Estimates, from a fitted model

Columns: ML-estimated bandgap [electron-volts]; ML-estimated heat of formation [eV/atom]; ML-estimated compression modulus [GPa]; ML-estimated volume per atom [Å³ per atom]; ML-estimated high-frequency dielectric constant
Ag2Zn(TiSe3)2, 0.56, -0.84, 56, 21.8, 13
Li2ZnCr2O8, 2.3, -1.93, 54, 12.33, 3.9
Mg3Cr4Cu14Te8Se15, 0.54, -0.41, 59, 22.0, 11
RbGeB3PtSe8, 1.8, -0.46, 22.2, 24.1, 6.0
Na2PtCl6, 2.0, -1.29, 17.4, 23.8, 3.2
ZnSc2S1.8Se2.2, 1.6, -1.71, 76, 22.3, 6.5
Na0.5Cs0.5SbS2, 2.1, -0.75, 17.7, 28.8, 5.7
La3InGe0.5S6.44Te0.56, 2.3, -1.81, 57, 24.7, 6.4